Formula	Symmetry	System	Method	Remark	Result
CaSrRbS	P4/mmm	-	ML-r²SCAN	-	Young's modulus 19.1 GPa
PbMo<sub>2</sub>O<sub>11</sub>Te<sub>2</sub>	P-1	-	ML-r²SCAN+rVV10 shifted to the HSE06 gap	-	static refractive index n(0) 2.25
As2 Cr2 Lu1	I4/mmm	-	ML-r²SCAN	-	44 component of the elastic stiffness tensor in Voigt notation 33.0 GPa
Ag<sub>3</sub>Gd<sub>2</sub>RbTe<sub>5</sub>	Cmcm	-	ML-r²SCAN	-	μ_0M_s 0.002 T
HfSiZn<sub>2</sub>Sn	Amm2	-	ML-r²SCAN	-	ε<sub>2</sub>^inter(5 eV) 10.0
MgCo3F8	C222	at 300 K	ML-r²SCAN+U	-	median MFP of heat-carrying phonons 26.4 nm
SmTlSe<sub>2</sub>	R-3m	-	ML-r²SCAN+rVV10 and r²SCAN	-	Fröhlich coupling constant α for holes 1.18
Al<sub>3</sub>AuLa<sub>2</sub>	Fmmm	-	ML-r²SCAN	-	ε<sub>2</sub>^inter(1 eV) 27.2
a-B<sub>14.6</sub>Ca<sub>13</sub>Si<sub>9.8</sub>Al<sub>3.3</sub>O<sub>59.3</sub>	-	-	ML-r²SCAN with HSE06's shift	a learned potential made the glass; this method failed a lab check	optical constant n at 633 nm 1.599
YbBr2	Pnnm	-	ML-r²SCAN+rVV10	-	universal anisotropy index A^U 0.98
Sc6Ta2Ga2Si6Ru	Amm2	-	ML-r²SCAN	-	hyperbolic window width 0.000 eV
Bi2 Ir1 O5	P$\bar{1}$	-	ML-r²SCAN	-	magnetization M 0.000 μB per atom